Surrogate-model predictions

Within surrogate HSE06 hybrid DFT, As on C's site next to Ga on Si's site in 4H-SiC (P63mc) is found to have a complex binding energy for Fermi energy at mid-gap (positive if bound) of 0.56 eV.

Within ML-estimated HSE06 hybrid DFT, a tellurium–vacancy defect pair (TeO–VHf) in monoclinic hafnium oxide (P21/c) (remark: shallow levels aren't counted) is found to have a (2+/0) defect level above the top of the valence band of 2.46 eV.

An arsenic–gallium defect pair (AsO–GaZn) in IGZO (InGaZnO4) (P2/m) (alloy with ordered site occupancy) was studied in ML-predicted HSE06 hybrid DFT, where its complex binding energy for (As_O–Ga_Zn)[4+] formed from As_O[3+] + Ga_Zn[+] (positive if bound) equals -1.21 eV.

Within ML-HSE06 hybrid DFT, Hf on Ga's site next to interstitial N in wurtzite GaN (P63mc) (remark: shallow levels aren't counted) is found to have a (+/0) defect level above the top of the valence band of 1.7 eV.

A bromine–lithium defect pair (Br_O–Li_i) in monoclinic gallium oxide was studied in estimated HSE06 hybrid DFT, where its complex binding energy for Fermi energy at mid-gap (positive if bound) equals -0.32 eV.

Within ML-estimated HSE06 hybrid DFT, an indium–nickel defect pair (In_Al–Ni_i) in sapphire (alumina) (remark: shallow levels aren't counted) is found to have a (2+/+) defect level above the top of the valence band of 2.78 eV.

Within ML-predicted HSE06 hybrid DFT, N on P's site next to Nb on In's site in zinc-blende InP (F-43m) is found to have a complex binding energy for neutral pair from neutral constituents (positive if bound) of 0.34 eV.

Within ML-predicted HSE06 hybrid DFT, a boron–palladium defect pair (BSi–PdSi) in c-silicon (remark: shallow levels aren't counted) is found to have a (+/0) defect level above the top of the valence band of 0.31 eV.

Within ML-predicted HSE06 hybrid DFT, a fluorine–lithium defect pair (F_O–Li_i) in m-zirconia is found to have a complex binding energy for Fermi energy at mid-gap (positive if bound) of -0.15 eV.

Within ML-estimated r2SCAN meta-GGA, iron interstitial migration in anatase titanium dioxide (+2 charge state) is found to have a migration barrier of 0.8 eV.

Within ML-predicted HSE06 hybrid DFT, a rhenium–yttrium defect pair (ReAl–YAl) in 2H-aluminum nitride is found to have a complex binding energy for (Re_Al–Y_Al)[-] formed from Re_Al[-] + Y_Al[0] (positive if bound) of 0.32 eV.

Within estimated r2SCAN meta-GGA, cobalt interstitial migration in zinc blende ZnSe (+1 charge state) is found to have a migration barrier of 0.44 eV.

A copper–tellurium defect pair (CuGe–TeGe) in germanium-I was studied in surrogate HSE06 hybrid DFT, where its complex binding energy for (Cu_Ge–Te_Ge)[+] formed from Cu_Ge[-] + Te_Ge[2+] (positive if bound) equals 1.2 eV.

Antimony interstitial migration in rhombohedral yttrium oxyfluoride (+3 charge state) was studied in ML-predicted HSE06 hybrid DFT, where its migration barrier equals 1.77 eV.

An arsenic–titanium defect pair (AsO–TiIn) in c-indium oxide was studied in ML-HSE06 hybrid DFT, where its complex binding energy for Fermi energy at the conduction band edge (positive if bound) equals 0.81 eV.

A fluorine–chromium defect pair (F_O–Cr_i) in alpha-quartz silica (P3221) was studied in ML-HSE06 hybrid DFT, where its complex binding energy for Fermi energy at mid-gap (positive if bound) equals 0.69 eV.

A tin–beryllium defect pair (Sn_Zn–Be_i) in wurtzite zinc oxide (P63mc) was studied in ML-estimated HSE06 hybrid DFT (remark: shallow levels aren't counted), where its (4+/2+) defect level above the top of the valence band equals 1.51 eV.

A molybdenum–phosphorus defect pair (MoGe–PGe) in quartz-type germanium dioxide was studied in ML-predicted HSE06 hybrid DFT, where its complex binding energy for Fermi level at the host's own trapped hole's level (positive if bound) equals -1.07 eV.

Within ML-predicted HSE06 hybrid DFT, an arsenic–iron defect pair (As_Hf–Fe_i) in hafnium silicate (HfSiO4) (I41/amd) (remark: shallow levels aren't counted) is found to have a (2+/+) defect level above the top of the valence band of 2.43 eV.

Cl on O's site next to In on Cu's site in Cu2O (Pn-3m) was studied in ML-HSE06 hybrid DFT, where its complex binding energy for (Cl_O–In_Cu)[+] formed from Cl_O[+] + In_Cu[0] (positive if bound) equals 0.07 eV.